# ML estimates for materials that may not exist

[ML-r²SCAN+rVV10] Sr2CuSbAu [P6/m]: longitudinal wave velocity = 3.45 km/s